# Predictions of a model fitted to DFT for materials that may not exist (not calculations)

crystal; symmetry; system; theory; remark; result
Bi2O2(O2); C2/m; (010) face; an ML model of the study of adsorption in HSE06 (starting from r²SCAN's structures); -; HSE06 adsorption energy of OH 1.69 eV
SrMgCu2As2; P21/m; -; ML-HSE06 hybrid DFT; -; predicted electronic band gap 0.39 eV
TlAl2Sb3; Cc; Al interstitial; ML-HSE06 hybrid DFT; further charges may be stable; (+1/0) thermodynamic transition level above the valence band edge 1.15 eV
SiO2 (001) (P41212)/BaMg2As2 (0001) (P-3m1) stack; -; -; ML-r²SCAN+rVV10 with HSE06 band edges; -; E_v(SiO2) - E_v(BaMg2As2) -4.23 eV
weberite-type Sm3TaO7(131); Cmcm; -; ML-r2SCAN meta-GGA; 4f levels left out; E_vac − E_VBM 5.99 eV
Fr3Cu8Se2Cl10; C2/m; -; ML-r2SCAN meta-GGA; -; shear modulus 9.0 GPa
MgGa3Hg2Sb3Te3; R3m; Hg-on-Ga antisite defect; ML-HSE06 hybrid DFT; further charges may be stable; (0/-1) thermodynamic transition level above the valence band edge 0.00 eV
Y2MgVO6; R-3; -; ML-r²SCAN+U; -; bulk elastic modulus 165 GPa